Ni$_4$CaO$_5$ in P4bm
functional: ML-r2SCAN+U
spacing between the uppermost valence band and the next one of like spin: 0.01 eV

Eu$_2$H$_3$F in P-3m1
functional: ML-r2SCAN meta-GGA
spacing between the uppermost valence band and the next one of like spin: 0.40 eV

RuLaSr$_2$O$_6$ in P2$_1$/c
functional: ML-r2SCAN meta-GGA
spacing between the uppermost valence band and the next one of like spin: 0.04 eV

LiCe$_2$KS$_4$ in P1
functional: ML-r2SCAN+rVV10
spacing between the uppermost valence band and the next one of like spin: 0.05 eV

Ni$_3$B$_2$Mo$_2$O$_{12}$ in P1
functional: ML-r2SCAN+U
spacing between the uppermost valence band and the next one of like spin: 0.04 eV

NiZrCl6 in P-31m
functional: ML-r2SCAN+U+rVV10
spacing between the uppermost valence band and the next one of like spin: 0.01 eV

Fe$_5$LaCa$_2$Ba$_2$O$_{13}$ in C2
functional: ML-r2SCAN+U
spacing between the uppermost valence band and the next one of like spin: 0.09 eV

SrCoP$_4$O$_{12}$ in P1
functional: ML-r2SCAN+U
spacing between the uppermost valence band and the next one of like spin: 0.04 eV

SnCoV$_2$Ba$_2$PO$_{11}$ in C2/m
functional: ML-r2SCAN+U
spacing between the uppermost valence band and the next one of like spin: 0.06 eV

CuBiNpS4 in Imma
functional: ML-r2SCAN+rVV10
spacing between the uppermost valence band and the next one of like spin: 0.02 eV

CuMgO₅ in C2/c, #15
functional: ML-r2SCAN meta-GGA
spacing between the uppermost valence band and the next one of like spin: 0.08 eV

NaCrMo2O8 in P-1
functional: ML-r2SCAN+U
spacing between the uppermost valence band and the next one of like spin: 0.06 eV